Source of all values: a machine-learned model estimating the named method's output, not calculations or measurements. Some random noise has been added.

For Zr at an interstitial site at the interface of Si(111) with an overlayer of NbCr2 (relaxed from COD 1524739) (remark: an idealized interface), we find the estimated r2SCAN dopant segregation energy to be -2.6 eV.
For an antimony substitutional on oxygen next to a nitrogen-site vacancy (Sb_O–V_N) in sinoite (disilicon dinitride oxide), the complex binding energy (neutral pair from neutral constituents, energy released on pairing) expected from estimated HSE06 is 1.8 eV.
Result for the Sb_Si substitutional defect at the interface of SiGe(001) with an overlayer of Y2Au (remark: an idealized interface), estimated r2SCAN level, segregation energy (minimum dopant energy over interface sites minus its energy within the semiconductor): -1.0 eV.
In estimated r2SCAN, the solute segregation energy (energy with the dopant at its preferred interface site less that with it in the semiconductor) associated with one Co atom in an interstitial position at the interface of Pd2Ge (Fe2P type) on SiGe(001) (remark: an idealized interface) is about -1.7 eV.
